Machine-learning estimates, not calculations

* N-terminated TaN (11−21) (ε-TaN type) with an Al (001) overlayer: ML-predicted r2SCAN+rVV10 (remark: this method has passed no lab check, and failed one on pairs that react) work of separation W_sep 2.5 J/m²
* tetragonal NbP (001)/tetragonal SmSF (001): ML-predicted r2SCAN+rVV10 (remark: this method failed a lab check: work of separation) work of separation W_sep 2.2 J/m²
* hexagonal LiPd (0001)/scheelite-type ZrGeO4 (103): ML-predicted r2SCAN+rVV10 (remark: this method failed a lab check: work of separation) work of separation W_sep 3.4 J/m²
* cubic PtP2 (100)/cubic PbTiO3 (110): ML-predicted r2SCAN+rVV10 work of separation W_sep 1.4 J/m²
* half-Heusler LiZnP (110)/cubic CoAl2O4 (110): ML-predicted r2SCAN+rVV10 work of separation W_sep 1.5 J/m²
* cubic Li2Te (111)/rhombohedral RbDyS2 (10-14): ML-predicted r2SCAN+rVV10 work of separation W_sep 0.6 J/m²
* Cmcm YSi(010) on I41/amd TiO2(101): ML-predicted r2SCAN+rVV10 (remark: this method failed a lab check: work of separation) work of separation W_sep 1.7 J/m²
* cubic AlAs (100)/tetragonal Ba3In2O6 (001): ML-predicted r2SCAN+rVV10 work of separation W_sep 1.5 J/m²